# Machine-learning estimates for known or invented materials

compound & symmetry & case & theory & remark & result \\
\hline
LiNiVO4 & Pnma & (010) surface & ML-r2SCAN+U & - & ionization energy 6.94 eV \\
PdRb2Br4 & P4/mmm & - & ML-r2SCAN and r2SCAN+rVV10 & - & ε_∞ 2.95 \\
monolayer PdS2 on ZrC(100) & - & - & ML-r2SCAN+rVV10 & - & unrelaxed W_sep 0.81 J/m² \\
C2/m TaSb2 (001) on a P6/mmm NdGa2 (0001) substrate & - & - & ML-r2SCAN+rVV10 & this method failed a lab check & ideal work of separation (W_sep) 2.90 J/m² \\
Al2Ag5Sr & Immm & (010) facet & ML-r²SCAN & - & specific surface energy 0.88 J/m² \\
SrC3 & Pnnm & - & ML-r2SCAN, quasi-harmonic to first order & - & r2SCAN-calculated average linear thermal expansivity at T = 300 K 12.5 ppm/°C \\
β-Ga2O3/β-AlIn0.25Ga0.75O3 on β-Al0.25In0.5Ga1.25O3(−201) & - & - & an ML model of a dielectric-dependent hybrid + SOC & this method failed a lab check & VBM of β-Ga2O3 relative to β-AlIn0.25Ga0.75O3 0.11 eV \\
solid solution of phosphorus in nickel at a temperature of 500 K & - & - & ML-r²SCAN & - & Gibbs free energy of grain boundary segregation -1.06 eV \\